Approximate values from a learned model for real and hypothetical materials (not calculations).

When Pr$_2$HfC (praseodymium hafnium carbide) [P$\bar{3}$m1] is calculated with ML-DFT (r2SCAN), the K$_0$ is 60 GPa.
We ran ML-DFT (r2SCAN) on Sc4NiRh2Te [R-3m] and found that its K$_0$ is 111 GPa.
We ran ML-r2SCAN+rVV10 on PdGeTe [Pca21] and found that its K$_0$ is 101 GPa.
When ZnCr$_2$AuO$_6$ (zinc chromium gold oxide) [Cmmm] is calculated with ML-DFT (r2SCAN), the K$_0$ is 198 GPa.
We ran ML-r2SCAN+rVV10 on the Na-Eu-Hg-Bi compound NaEuHgBi [F$\bar{4}$3m] and found that its K$_0$ is 35 GPa.
When InGaAsRh$_6$ [P2$_1$/m] is calculated with ML-DFT (r2SCAN), the K$_0$ is 207 GPa.
We ran ML-DFT (PBEsol) on Sm2MgO4 [R-3c] and found that its K$_0$ is 133 GPa.
We ran ML-r2SCAN+rVV10 on hexagonal AuY₆Te₂ [P6̄2m, #189] and found that its K$_0$ is 66 GPa.
When CdAlAsTe [R3m] is calculated with ML-DFT (r2SCAN), the K$_0$ is 55 GPa.
When BaCa$_{20}$Sb$_5$As$_9$ [Pa$\bar{3}$] is calculated with ML-DFT (r2SCAN), the K$_0$ is 40 GPa.
When the K-Hg compound K$_2$Hg [P4/nmm] is calculated with ML-DFT (r2SCAN), the K$_0$ is 8 GPa.
When GeIr$_2$O$_7$ [Pnma] is calculated with ML-r2SCAN+rVV10, the K$_0$ is 206 GPa.
When La2Cr2O7 [Fd-3m] is calculated with ML-DFT (r2SCAN), the K$_0$ is 189 GPa.
We ran ML-DFT (r2SCAN) on the Sc-Au-Zn compound Sc$_2$Au$_2$Zn [P4/mbm] and found that its K$_0$ is 104 GPa.
We ran ML-r2SCAN+U on Mn$_3$Cd$_6$Sb$_2$O$_{14}$ [Cmmm] and found that its K$_0$ is 144 GPa.
When Ba$_2$Sr$_4$Pb$_9$O$_{24}$ (barium strontium lead oxide) [P2$_1$] is calculated with ML-DFT (r2SCAN), the K$_0$ is 114 GPa.